Estimates, from a fitted model

Table 1. Selected properties of Eu₀.₉Pb₀.₁HCl. ML-estimated temperature of fusion: 1089 K
Table 1. Selected properties of V₀.₄Al₀.₆. ML-estimated elastic constant c44: 127 gigapascals
Table 1. Selected properties of CoCrF6. ML-estimated bulk modulus: 20.8 GPa
Table 1. Selected properties of KCr(SiO₃)₂. ML-estimated highest phonon frequency: 1100 wavenumbers